Surrogate-model predictions

compound	functional	work of separation W_sep [J/m²]
tetragonal YB4 (110)/cubic V (100) stack	ML-estimated r2SCAN+rVV10	4.5
cubic RbI (100)/hexagonal BN (0001) stack	ML-estimated r2SCAN+rVV10	0.2